{"compound": "orthorhombic cesium barium arsenide (CsBaAs)", "space_group": "Pnma", "system": "(100) slab", "method": "ML-r²SCAN+rVV10", "surface energy [J/m²]": 0.37}
{"compound": "cubic Br1 N9 Sc7 Zr3", "space_group": "I-43m", "system": "one scandium and one zirconium atom with their lattice sites swapped, charge: 0", "method": "ML-r²SCAN", "energy to exchange two nearby atoms [eV]": -0.37}
{"compound": "trigonal tungsten vanadium gallium nitride (W3VGa2N2)", "space_group": "P3m1", "system": "(11-20) slab", "method": "ML-RPBE", "adsorption energy of H by RPBE [eV]": -0.58}
{"compound": "interface of Mg0.375Cd0.0625Zn0.5625O with Ga0.75In0.25N, (0001) orientation, at the in-plane lattice constant of AlN", "method": "ML-HSE06 + SOC", "remark": "this method failed a lab check", "hole barrier from the first layer into the second [eV]": -0.55}
{"compound": "cubic lithium lanthanum tungsten oxide (Li3La3W2O12)", "space_group": "Ia-3d", "method": "ML-HSE06", "predicted band gap [eV]": 4.69}
{"compound": "monoclinic B1 Mo5 N8 W1", "space_group": "Cm", "system": "neutral Va(N), N-rich chemical potentials", "method": "ML-r²SCAN", "formation energy [eV]": 1.47}
{"compound": "glassy 83TiO2–17Ta2O5 (mol%)", "method": "ML-r²SCAN", "remark": "a learned potential made the glass", "static dielectric constant": 26.9}
{"compound": "tetragonal Ca7La16YTa24 intermetallic", "space_group": "I4/mmm", "method": "ML-r²SCAN", "bulk modulus [GPa]": 45.2}